Estimates for ideal, clean interfaces

{"formula": "Fddd Ag2SeO4(001) on Pnnm RuP2(001)", "xc": "estimated r2SCAN+rVV10", "work of separation [J/m²]": 1.88}